Compound; Space group; Theory; Remark; Result
cubic MoFe₃GaN; Fm3̄m, No. 225; ML-r²SCAN, from the Fermi surface; -; mean plasma energy ħω_p 2.60 eV
CaGe₀.₅Zr₀.₅O₃/LaScO₃ on LaAl₀.₇₅Sc₀.₂₅O₃(001); -; an ML model of a dielectric-dependent hybrid with spin–orbit coupling; this method failed a lab check; ΔEc (LaScO₃ relative to CaZr₀.₅Ge₀.₅O₃) 0.20 eV